Predictions of a model fitted to DFT for materials that may not exist

We ran ML-r²SCAN+rVV10 with HSE06 band edges on P21 Te2O5(001) on P21/m Zn3Mo2O9(001), fit 3 and found that its VBM of Te2O5 relative to Zn3Mo2O9 is -0.73 eV.

We ran ML-r²SCAN+rVV10 with HSE06 band edges on ScVO4 (101) [I41/amd] on a Te (10-10) [P3121] substrate and found that its VBM of ScVO4 relative to Te is -2.78 eV.

We ran ML-r²SCAN+rVV10 with HSE06 band edges on BaTiO3 (11-20) [R3m] on a SnTe (100) [Fm-3m] substrate and found that its VBM of BaTiO3 relative to SnTe is -3.66 eV.

We ran ML-r²SCAN+rVV10 with HSE06 band edges on AlTaO4 (001) [Pbcn] on an InSe (0001) [P63/mmc] substrate and found that its VBM of AlTaO4 relative to InSe is -3.24 eV.

When Fm-3m LaN(100) on Pnma SrCaGe(001) is calculated with ML-r²SCAN+rVV10 with HSE06 band edges, the VBM of LaN relative to SrCaGe is -1.06 eV.

When KCl (110) [Fm-3m] on a ZnSe (110) [F-43m] substrate is calculated with ML-r²SCAN+rVV10 with HSE06 band edges, the VBM of KCl relative to ZnSe is -2.67 eV.

We ran ML-r²SCAN+rVV10 with HSE06 band edges on F-43m InP(110) on P63mc BeO(10-10) and found that its VBM of InP relative to BeO is 3.18 eV.

We ran ML-r²SCAN+rVV10 with HSE06 band edges on SiC2N4 (110) [Pn-3m] on a MgCN2 (01-12) [R-3m] substrate and found that its VBM of SiC2N4 relative to MgCN2 is -0.69 eV.

We ran ML-r²SCAN+rVV10 with HSE06 band edges on CdCl2 (0001) [R-3m] on a HfO2 (001) [Pbca] substrate and found that its VBM of CdCl2 relative to HfO2 is -0.01 eV.

We ran ML-r²SCAN+rVV10 with HSE06 band edges on CaAl4O7 (100) [C2/c] on a HfO2 (110) [Fm-3m] substrate and found that its VBM of CaAl4O7 relative to HfO2 is -0.39 eV.

We ran ML-r²SCAN+rVV10 with HSE06 band edges on F-43m SiGe(110) on Pca21 HfO2(110) and found that its VBM of SiGe relative to HfO2 is 4.41 eV.

We ran ML-r²SCAN+rVV10 with HSE06 band edges on InF3 (01-12) [R-3c] on a SnO2 (101) [P42/mnm] substrate and found that its VBM of InF3 relative to SnO2 is -2.15 eV.

When ZnSnAs2 (110) [I-42d] on a Ba3V2O8 (0001) [R-3m] substrate, fit 2 is calculated with ML-r²SCAN+rVV10 with HSE06 band edges, the VBM of ZnSnAs2 relative to Ba3V2O8 is 1.83 eV.

When InGaP2 (112) [P-4m2] [zincblende (110)] on a SiGe (110) [F-43m] substrate, fit 2 is calculated with ML-r²SCAN+rVV10 with HSE06 band edges, the VBM of InGaP2 relative to SiGe is -0.65 eV.

We ran ML-r²SCAN+rVV10 with HSE06 band edges on P (010) [Cmce] on a Cu3VS4 (110) [P-43m] substrate and found that its VBM of P relative to Cu3VS4 is 0.49 eV.

We ran ML-r²SCAN+rVV10 with HSE06 band edges on SrZrO3 (010) [Pnma] on a K3Bi (0001) [P63/mmc] substrate and found that its VBM of SrZrO3 relative to K3Bi is -3.68 eV.